monoclinic GaBeNaSe₃ [Cm], vacant Se site (VSe)
functional: ML-DD-RSH-CAM
remark: further charges may be stable
trap level E_t − E_v (0/-): 2.9 eV

NaTaO3/BaTiO3 on Ba0.5Sr0.5HfO3(001)
functional: an ML model of a dielectric-dependent hybrid with spin–orbit coupling
remark: this method failed a lab check
valence band lineup (NaTaO₃ measured from BaTiO₃): -0.2 eV

K₀.₅Ag₀.₅NbO₃/NaTa₀.₂₅Nb₀.₇₅O₃ heterojunction, (001) orientation, at the in-plane lattice constant of LaSc₀.₅In₀.₅O₃
functional: an ML model of a dielectric-dependent hybrid with spin–orbit coupling
remark: this method failed a lab check
valence band lineup (K₀.₅Ag₀.₅NbO₃ measured from NaTa₀.₂₅Nb₀.₇₅O₃): 0.2 eV

cubic Zn₂CuLi [Fm-3m]
functional: ML-r2SCAN+rVV10
ΔH_f: -0.2 eV/atom

monoclinic HfF₄
functional: ML-DFT (r2SCAN)
static dielectric constant ε_0: 11

AlF₃(0001)/SeO₂(100) interface
functional: ML-r2SCAN+rVV10 with HSE06 band edges
valence band lineup (AlF₃ measured from SeO₂): -2.8 eV

monoclinic Zn₃As₂O₈ [P2₁/c], Ge substituting for As (GeAs)
functional: ML-DD-RSH-CAM
remark: further charges may be stable
trap level E_t − E_v (0/-): 2.8 eV

Nb₂CS₂/1L-GaTe
functional: ML-r2SCAN+rVV10 with HSE06 band edges
remark: this method failed a lab check
n-type Schottky barrier height: 1.7 eV

Ca3Fe6Si5Ag [P4/mmm]
functional: ML-DFT (r2SCAN)
estimated band gap E_g: 0.0 eV

Al alloyed with O (T = 700 K)
functional: ML-DFT (r2SCAN)
free energy of grain boundary segregation: -0.3 eV

amorphous Co₀.₇₂Nb₀.₂₈
functional: ML-DFT (r2SCAN)
remark: a learned potential made the glass
energy of formation ΔE_f: 0.1 eV/atom

amorphous Hf₀.₆₇W₀.₁₆Ta₀.₀₉Si₀.₀₈O₂.₂₁
functional: ML-r2SCAN+rVV10
remark: a learned potential made the glass
gravimetric density: 7.9 g/cm^3

amorphous Ge₀.₄₈S₀.₃₉Te₀.₁₃
functional: ML-r2SCAN+rVV10
remark: a learned potential made the glass
gravimetric density: 4.1 g/cm^3

ReO₃(110) (rhenium trioxide type) covered by K(110)
functional: ML-r2SCAN+rVV10
remark: this method failed a lab check
work of interfacial separation per unit area: 1.8 J/m^2

amorphous silicon hafnium aluminum oxynitride (Si₀.₅₂Hf₀.₄₄Al₀.₀₄O₀.₈₁₁N₀.₇₇₉)
functional: ML-r2SCAN+rVV10
remark: a learned potential made the glass
energy of formation ΔE_f: -2.3 eV/atom

tetragonal La₂BC₂ [I4/mmm], (103) surface
functional: ML-DFT (r2SCAN)
specific surface energy: 1.0 J/m^2

ScIn₃ on top of 3C-SiC(001)
functional: ML-r2SCAN with HSE06 band edges
remark: this method failed a lab check
n-type Schottky barrier height: 0.3 eV

orthorhombic AlCoMg [Imma]
functional: ML-DFT (r2SCAN)
modulus of rigidity: 72 GPa

orthorhombic Bi₂Sb₄AsPO₁₂ [Cmc2₁]
functional: ML-DFT (r2SCAN)
optical permittivity ε_opt: 4.7

trigonal AlGaAcH [P3m1]
functional: ML-DFT (r2SCAN)
ΔH_f: -0.6 eV/atom

In0.0625Al0.6875Ga0.25As/In0.6875Ga0.3125P on GaAs(001)
functional: ML-HSE06 with spin–orbit coupling
remark: this method failed a lab check
conduction band lineup (In₀.₆₈₇₅Ga₀.₃₁₂₅P measured from In₀.₀₆₂₅Al₀.₆₈₇₅Ga₀.₂₅As): -0.3 eV

monoclinic Mo₈Nb₂Hf [C2/m], (10-1) surface
functional: ML-DFT (r2SCAN)
electron work function: 3.8 eV

amorphous Fe₀.₆₇Nb₀.₁₇B₀.₁₆
functional: ML-DFT (r2SCAN)
remark: a learned potential made the glass
energy of formation ΔE_f: 0.1 eV/atom

triclinic LiVPO₄F [P-1]
functional: ML-r2SCAN+U
estimated band gap E_g: 1.4 eV

cubic Hf₂Mg [Fd-3m]
functional: ML-DFT (r2SCAN)
electrical resistivity at 300 K: 61 uOhm cm

tetragonal ScPd₉Sb₂ [P4/mmm]
functional: ML-DFT (r2SCAN)
intraband plasma frequency: 2.8 eV

ZnIn8Bi2 [Immm]
functional: ML-DFT (r2SCAN)
ΔH_f: 0.1 eV/atom

monoclinic WIn₃Y₂N₇ [Pm], C substituting for N (CN)
functional: ML-hybrid DFT (HSE06)
remark: further charges may be stable
trap level E_t − E_v (0/-): 0.8 eV

cubic RaO [Fm-3m], H at an interstitial site (Hᵢ)
functional: ML-hybrid DFT (HSE06)
remark: further charges may be stable
trap level E_t − E_v (+/0): 2.8 eV

tetragonal Co₄Nb₅P₄ [I4/m]
functional: ML-DFT (r2SCAN)
intraband plasma frequency: 2.2 eV

amorphous Si₀.₈₆Y₀.₀₉Al₀.₀₅Ox
functional: an ML model of a learned potential
specific mass: 2.4 g/cm^3

amorphous Co₀.₇₆Ba₀.₁₄Cr₀.₁
functional: ML-DFT (r2SCAN)
remark: a learned potential made the glass
gravimetric density: 7.0 g/cm^3